Within ML-r2SCAN, triclinic C$_{15}$H$_{14}$BrNO$_{4}$ in P1, no. 1 is found to have a mean electron effective mass of 8.7 m_e.